Values estimated by a neural network for possibly hypothetical materials

VN (100)/single-layer BiOI | ML-r²SCAN+rVV10 | unrelaxed work of separation W_sep: 0.39 J/m^2
orthorhombic GaTeBr (Pbca, no. 61) | an ML model of a calculation of effective masses (r²SCAN on HSE06+D3's structure, without spin-orbit coupling) | average effective mass of holes: 1.19 m_0
SiGe3 covered by amorphous Si0.6Ho0.4O1.8 | ML-r²SCAN with hybrid band edges (remark: a learned potential made the glass; this method failed a lab check; 4f levels left out) | ΔE_c (Si0.6Ho0.4O1.8 relative to SiGe3): 3.18 eV
cubic Ba2SrWO6 (Fm-3m, no. 225) | ML-r2SCAN meta-GGA | hole effective mass: 2.76 m_0
amorphous Sr70Cu23Ge7 oxide | ML-r²SCAN+rVV10 (remark: a learned potential made the glass) | Young's modulus E: 57 GPa
Ga(010) on TaC(001) (rock salt structure) | ML-r²SCAN+rVV10 (remark: this method failed a lab check) | work of interfacial separation per unit area: 1.60 J/m^2
Ba5TeS4 (R-3m) | ML-r2SCAN meta-GGA | hole effective mass: 0.87 m_0
MgGa2 on InAs(001) | ML-r2SCAN meta-GGA | specific interface energy γ_i: 0.30 J/m^2
RuIr on amorphous ZrO2 | ML-r2SCAN meta-GGA (remark: a learned potential made the glass) | unrelaxed work of separation: 2.17 J/m^2
monoclinic ordered Sn0.5Si3.5N5 (Pc, no. 7), (010) surface plane | ML-r²SCAN+rVV10 | E_vac − E_VBM: 5.54 eV
monoclinic HfSnS6 (Pm, no. 6) | ML-HSE06 hybrid DFT | estimated bandgap: 1.28 eV
monoclinic CrF3·2H2O (P21/c, no. 14), (102) surface plane, from the bulk band edges | ML-HSE06 hybrid DFT | E_vac − E_VBM: 8.22 eV
monoclinic IrWBr2N2O14 (C2/m, no. 12) | ML-HSE06 hybrid DFT | estimated bandgap: 1.62 eV
AgBiS2 (C2/c) | ML-r²SCAN+rVV10 | estimated bandgap: 1.14 eV
melt-quenched amorphous Mo51Co30P19 (at.%) | ML-r2SCAN meta-GGA (remark: a learned potential made the glass) | formation energy per atom (E_form): -0.06 eV per atom
amorphous Y48Si34Mg18 oxide | an ML model of a learned potential | mass per unit volume: 4.03 g/cm3